# Neural-network predictions

[ML-DD-RSH-CAM] CuGa2AsTe2 (I-4m2), Pt on Ga's site (remark: further charges may be stable): (+/0) defect level above the top of the valence band = 0.2 eV